Surrogate-model predictions for real and hypothetical materials (not calculations).

ML-r2SCAN+rVV10 and r2SCAN run on Cd2Mg2TeSe3 in C2, no. 5 finished: maximum k_t² = 1.1 %
ML-r2SCAN+rVV10 run on B-terminated Mo2B(001) with a Zn(0001) overlayer (remark: this method failed a lab check) finished: Young contact angle θY = 0 °
ML-r2SCAN+rVV10 run on V4WSe9S in R3m finished: longitudinal wave speed cL = 3.6 km/s
ML-r2SCAN run on BaS4O13 in C2/c, no. 15 finished: electron–LO-phonon coupling constant αe = 5
ML-r2SCAN run on Cu4MnRuO8 in Cmmm, no. 65 finished: molecular-field ordering temperature = 443 K
ML-r2SCAN+U shifted to the HSE06 gap run on RhCr(PO4)2 in R3, no. 146 finished: direct-transition absorption onset at α = 1 × 10⁴ cm⁻¹ = 3.1 eV
ML-r2SCAN run on Ca3Al2TlGa6P9 in Cc, no. 9, 300 K finished: c-axis phonon thermal conductivity kph = 1.6 W/m·K
ML-r2SCAN run on La3MgAl2 in P4/mmm, no. 123 finished: figure of merit ρ0λ = 27 ×10⁻¹⁶ Ω m²
ML-r2SCAN run on CaBeSiC in P4/nmm, no. 129 finished: reflectivity (633 nm) = 40 %
ML-r2SCAN run on CePdSi3 in I4mm, no. 107 finished: longitudinal wave speed cL = 5.5 km/s
ML-r2SCAN run on RaCeCu4PoAs12 in C2, no. 5 finished: stiffness matrix element C44 = 29 GPa
ML-r2SCAN run on Y5TiNi4 in P4/mmm, no. 123 finished: worst-axis ρ0λ = 32 ×10⁻¹⁶ Ω m²
ML-r2SCAN run on Ca2Pd6SbSi in C2/m, no. 12 finished: unscreened free-carrier plasma energy ħω_p = 3.4 eV
ML-r2SCAN shifted to the HSE06 gap run on Cs2KAlF6 in Fm-3m, no. 225 finished: V-number = 104
ML-r2SCAN run on Tb3NiAlS7 in P6_3, no. 173 finished: stiffness matrix element C12 = 38 GPa
ML-r2SCAN run on In2GaAg6B3S12 in Cm, at 300 K finished: percentage contribution of four-phonon processes to the scattering of heat-carrying phonons = 28